Approximate values from a learned model (not first-principles results)

When Ca2PbCl6 (P-31m) is calculated with ML-HSE, the electronic contribution to the dielectric constant is 3.07.
We ran ML-r²SCAN+U and HSE06 on Na2MnF5 (P21/c) and found that its electronic contribution to the dielectric constant is 2.05.
We ran ML-HSE on Sr3Co3Si4Ge2O18 (P1) and found that its electronic contribution to the dielectric constant is 3.00.
When AlNbO4 (C2/m) is calculated with ML-r²SCAN, the r2SCAN electronic dielectric constant is 3.92.
We ran ML-r²SCAN on YMg4Mn4Sn3S16 (P21/m) and found that its electronic contribution to the dielectric constant is 7.43.
We ran ML-HSE on ScGa4Ag2Te4AsS3 (I-4) and found that its electronic contribution to the dielectric constant is 7.50.
When BaSrAuBi (F-43m) is calculated with ML-r²SCAN, the r2SCAN electronic dielectric constant is 20.7.
We ran ML-r²SCAN on RbNa3As4O12·4H2O (Imm2) and found that its electronic contribution to the dielectric constant is 2.38.
We ran ML-r²SCANh on Na4CuAgBi2 (C2/m) and found that its electronic contribution to the dielectric constant is 11.3.
We ran ML-HSE on C7H11ClCuN2O (P-1) and found that its electronic contribution to the dielectric constant is 2.85.
When SrCa8Sb6 (R-3) is calculated with ML-r²SCAN and r²SCAN+rVV10, the electronic contribution to the dielectric constant is 7.44.
We ran ML-HSE on Mg4HgS5 (R3m) and found that its electronic contribution to the dielectric constant is 4.44.
We ran ML-HSE06, on the structure from r²SCAN+rVV10 on KCuThS3 (Cmcm) and found that its high-frequency dielectric constant (HSE06) is 4.93.
We ran ML-r²SCAN+U on NaCoO2 (R-3m) and found that its electronic contribution to the dielectric constant is 4.96.
We ran ML-HSE on LaTm7O12 (I212121) and found that its electronic contribution to the dielectric constant is 3.62.
We ran ML-HSEsol on MgTlSeBr (Pmc21) and found that its electronic contribution to the dielectric constant is 4.82.
When Ag8SeF6 (R-3) is calculated with ML-r²SCAN, the electronic contribution to the dielectric constant is 6.28.
When La5Tb11O24 (P1) is calculated with ML-r²SCAN and HSE06, the electronic contribution to the dielectric constant is 3.69.
When Tl2SiTe3 (P-1) is calculated with ML-r²SCAN, the r2SCAN electronic dielectric constant is 10.1.
We ran ML-HSE on BaAg2CSe2S2 (C2) and found that its electronic contribution to the dielectric constant is 5.58.
When RaPb(BO3)2 (R-3) is calculated with ML-r²SCANh, the electronic contribution to the dielectric constant is 3.39.
When Cs4UO5 (I4/m) is calculated with ML-r²SCAN, the r2SCAN electronic dielectric constant is 3.46.
When In2TeS4 (P4/nmm) is calculated with ML-HSE, the electronic contribution to the dielectric constant is 6.79.
When SnVF4 (Pmn21) is calculated with ML-HSE, the electronic contribution to the dielectric constant is 3.02.